ML-DFT-r2SCAN predicts that Cu$_{2}$BeRe$_{6}$Te$_{3}$S$_{8}$ in No. 15 has an ε$_{∞}$ of 10.
ML-DFT-HSE06 gives Mg2Sn2O7 in I41/amd an ε$_{∞}$ of 3.3.
ML-DFT-r2SCAN predicts that Mg$_{3}$NF$_{3}$ in No. 221 has a r2SCAN electronic dielectric constant of 2.7.
ML-DFT-r2SCAN gives BeZnGaAgS$_{4}$ in No. 121 an ε$_{∞}$ of 5.7.
ML-DFT-r2SCAN gives Al2Ga2Sb2AsP in P-1 an ε$_{∞}$ of 11.
ML-DFT-r2SCAN predicts that InGaSe$_{3}$S$_{2}$ in No. 1 has a r2SCAN electronic dielectric constant of 6.7.
ML-DFT-r2SCAN gives HfMg$_{2}$Sc$_{2}$Te$_{7}$ in No. 3 a r2SCAN electronic dielectric constant of 10.
ML-DFT-r2SCAN predicts that BeZrN2 in P-42c has a r2SCAN electronic dielectric constant of 6.7.